# Machine-learning estimates for known or invented materials (not simulated directly)

With ML-r²SCAN with spin–orbit coupling, we obtain for Cs6 K4 Pb5 Se20 Th5 [I4/mmm] a r2SCAN gap with SOC of 0.68 eV.
Calculations on Ca6 Cl1 N1 Sn2 [Pm] with ML-r²SCAN with spin–orbit coupling yield a r2SCAN gap with SOC of 0.39 eV.
Calculations on Cs5AgO2Te [P4/mmm] with ML-r²SCAN with spin–orbit coupling yield a r2SCAN gap with SOC of 1.50 eV.
With ML-r²SCAN with spin–orbit coupling, we obtain for Cl6 Cu1 Pd1 [C2/m] a r2SCAN gap with SOC of 0.51 eV.
Calculations on Lu4SnSe8 [R3m] with ML-r²SCAN with spin–orbit coupling yield a r2SCAN gap with SOC of 0.26 eV.
Calculations on Ca2NBr [R-3m] with ML-r²SCAN with spin–orbit coupling yield a r2SCAN gap with SOC of 2.71 eV.
Calculations on Cl9 Cs3 Hg1 Mg2 [P-3m1] with ML-r²SCAN with spin–orbit coupling yield a r2SCAN gap with SOC of 2.40 eV.
With ML-r²SCAN with spin–orbit coupling, we obtain for C8H6BrN3O [P-1] a r2SCAN gap with SOC of 2.89 eV.